# A fitted model's guesses

calcium nitride fluoride (space group #18), (101) surface plane, from the bulk band edges by ML-r2SCAN -> ionization energy 2.68 eV
Ga3TlO6 (space group P-1), (010) surface, from the bulk band edges by ML-r2SCAN -> ionization energy 6.93 eV
Al(N3)3 (space group R-3m), (01-12) surface, from the bulk band edges by ML-HSE06 -> ionization energy 7.83 eV
MgBeS2 (space group #122), (112) surface plane, from the bulk band edges by ML-HSE06 -> ionization energy 7.04 eV
Ca2(O2)Cl2 (space group C2/m), (11-1) surface, from the bulk band edges by ML-HSE06 -> ionization energy 7.40 eV
Ac2SeO6 (space group Fm-3m), (110) surface, from the bulk band edges by ML-HSE06 -> ionization energy 7.31 eV
K2CuTaS4 (space group Fddd), (010) surface, from the bulk band edges by ML-r2SCAN+rVV10 -> ionization energy 5.41 eV
NaLa5Te8 (space group #82), (110) surface plane, from the bulk band edges by ML-r2SCAN+rVV10 -> ionization energy 4.81 eV
W2Si3O12 (space group #198), (201) surface plane, from the bulk band edges by ML-HSE06 -> ionization energy 9.78 eV
KSb2(PO4)(MoO4)2 (space group #2), (010) surface plane, from the bulk band edges by ML-r2SCAN -> ionization energy 6.29 eV
Ga2FeAsRu (space group #198), (110) surface plane, from the bulk band edges by ML-r2SCAN -> ionization energy 4.78 eV
Pr3ErO6 (space group #148), (11-26) surface plane, from the bulk band edges by ML-r2SCAN (remark: 4f levels left out) -> ionization energy 4.88 eV
niobia (space group #8), (20-1) surface plane, from the bulk band edges by ML-HSE06 -> ionization energy 8.65 eV
Tl3AlS3 (space group #14), (100) surface plane, from the bulk band edges by ML-r2SCAN -> ionization energy 4.84 eV
Ba3Hf2O7 (space group #139), (001) surface plane, from the bulk band edges by ML-r2SCAN -> ionization energy 3.97 eV
ordered BaTe0.2Se0.8 (space group #79), (130) surface plane, from the bulk band edges by ML-HSE06 -> ionization energy 4.79 eV